Surrogate-model predictions

{"compound": "Hf₃Si₂ (100) deposited on cubic C (110)", "method": "ML-estimated r2SCAN+rVV10", "remark": "this method failed a lab check: work of separation", "work of separation [J/m²]": 4.6}
{"compound": "CuAu₃ (110) deposited on KTbS₂ (101̄4)", "method": "ML-estimated r2SCAN+rVV10", "remark": "this method failed a lab check: work of separation", "work of separation [J/m²]": 1.2}
{"compound": "ScB₁₂ (100) deposited on Nb (100)", "method": "ML-estimated r2SCAN+rVV10", "work of separation [J/m²]": 5.2}
{"compound": "Cmcm VB(111) on Fm-3m Pd(110)", "method": "ML-estimated r2SCAN+rVV10", "work of separation [J/m²]": 4.2}
{"compound": "P63/mmc AuSn(10-10) on C2/m Nb6C5(110)", "method": "ML-estimated r2SCAN+rVV10", "work of separation [J/m²]": 2.4}
{"compound": "TiIr₃ (100) deposited on CaO (100)", "method": "ML-estimated r2SCAN+rVV10", "remark": "this method failed a lab check: work of separation", "work of separation [J/m²]": 1.1}
{"compound": "Ti₂GaN (0001) deposited on ZnAl₂O₄ (110)", "method": "ML-estimated r2SCAN+rVV10", "remark": "this method failed a lab check: work of separation", "work of separation [J/m²]": 2.7}
{"compound": "Cmcm BaPd(111) on P-3m1 Sb2Te(0001)", "method": "ML-estimated r2SCAN+rVV10", "work of separation [J/m²]": 1.1}